Compound  Space group  System  Functional  Remark  Transition level ε(+/0) measured from the VBM [eV]
BaHf2O5  C2/m  vanadium dopant on a Hf site  ML-r2SCAN with HSE06 band edges  further charges may be stable  2.16